# Values estimated by a neural network for known or invented materials (not simulated directly)

Within ML-r2SCAN+rVV10, tetragonal ZrSiS (001) grown on hexagonal Al5C3N (0001) (remark: this method failed a lab check) is found to have a work of separation per unit area of 0.50 J/m^2.
crystalline MoTc on a-ZrO2, with 4.5 O/nm² at the interface was studied in ML-r²SCAN (remark: a learned potential made the glass), where its unrelaxed Wad equals 2.94 J/m^2.
a-Si0.18B0.39H0.43 (2.248 g/cm3) was studied in ML-r²SCAN (remark: a learned potential made the glass), where its static relative permittivity equals 12.8.
the (101) tetragonal Mg2Sr3Co5 surface (P4/mbm, tetragonal) was studied in ML-RPBE, where its nitrogen adsorption energy calculated with the RPBE functional equals -0.91 eV.
a-Hf0.8Ti0.2O1.45N0.36/GaN was studied in ML-r2SCAN with hybrid band edges (remark: a learned potential made the glass; this method failed a lab check), where its conduction band lineup (Hf0.8Ti0.2O1.45N0.36 measured from GaN) equals 0.91 eV.
Within ML-r2SCAN+rVV10 with HSE06 band edges, manganese substituting for tungsten in rhombohedral tungsten(IV) sulfide (R3m, rhombohedral) (under the most favorable growth conditions for the defect) (remark: further charges may be stable) is found to have a ΔHf (EF = E_VBM + Eg/2) of 1.58 eV.
Within ML-r²SCAN, monoclinic AuRhS2 (P21/m, monoclinic) is found to have a bulk modulus K of 107 GPa.
Within ML-GW (G₀W₀@r2SCAN), triclinic NaZnCd6Sb3As4 (P-1, triclinic) is found to have a predicted band gap of 0.56 eV.